Ru3Fe17ThSr2 (R-3m)
functional: ML-DFT (r2SCAN)
400–700 nm absorption cross section per volume of a sphere in water in the small-particle limit: 13.8 μm²/μm³

Ru3MgSr (R-3m)
functional: ML-DFT (r2SCAN)
400–700 nm absorption cross section per volume of a sphere in water in the small-particle limit: 13.2 μm²/μm³